Sc3Zn2P4 (space group C2/m) was studied in ML-DFT-r2SCAN, where its lowest plasmon equals 18 eV.

Within ML-DFT-r2SCAN, Ca3Al8 (space group #71) is found to have a lowest plasmon of 13 eV.

La6MnSnC2S5 (space group P-1) was studied in ML-DFT-r2SCAN, where its lowest plasmon equals 14 eV.

BaCuMg2S4 (space group Cmcm) was studied in ML-DFT-r2SCAN, where its lowest plasmon equals 7 eV.

Ca3In3Co4SnPt2 (space group #156) was studied in ML-DFT-r2SCAN, where its lowest plasmon equals 13 eV.

Ca2In6Bi (space group P-62m) was studied in ML-DFT-r2SCAN, where its lowest plasmon equals 11 eV.

Lu2Cr2FeSi4B2 (space group #221) was studied in ML-DFT-r2SCAN, where its lowest plasmon equals 19 eV.

Sc18Zn10As3Au5 (space group #31) was studied in ML-DFT-r2SCAN, where its lowest plasmon equals 14 eV.

PtRuO4 (space group #65) was studied in ML-DFT-r2SCAN, where its lowest plasmon equals 9 eV.

Within ML-DFT-r2SCAN, Nb10InFe2Mo4Pd3 (space group #119) is found to have a lowest plasmon of 15 eV.

BeGe2 (space group #74) was studied in ML-DFT-r2SCAN, where its lowest plasmon equals 17 eV.

CaCu6Ge2 (space group P4/mmm) was studied in ML-DFT-r2SCAN, where its lowest plasmon equals 14 eV.

Within ML-DFT-r2SCAN, BaRhSn (space group #14) is found to have a lowest plasmon of 11 eV.

Within ML-DFT-r2SCAN, Mg3Sn (space group #123) is found to have a lowest plasmon of 12 eV.

Within ML-DFT-r2SCAN, Ca2Hg2PdPt (space group #162) is found to have a lowest plasmon of 10 eV.

SrCa2Au3 (space group P4/mmm) was studied in ML-DFT-r2SCAN, where its lowest plasmon equals 10 eV.